Estimates, from a fitted model

Columns: ML-estimated unit-cell parameter a [angstroms]; ML-estimated formation enthalpy per atom [eV/at.]
In8H15C3ClO25 (P63) = 9.67 -1.48
LiZn2BCl2O3 (R32) = 4.897 -2.09
ErMgIr$_{4}$ (#216) = 7.46 -0.51
HfAl$_{8}$Ti$_{4}$ (#139) = 4.183 -0.44
FeRh$_{3}$ (#221) = 3.542 -0.09
Al$_{2}$Cu$_{2}$Sc$_{2}$S$_{3}$Cl$_{8}$ (#176) = 8.13 -1.74
MnMo$_{2}$O$_{12}$Sr$_{2}$Y$_{2}$ (#166) = 6.007 -2.90
V$_{1.02}$Nb$_{0.98}$SC (#194) = 3.174 -0.88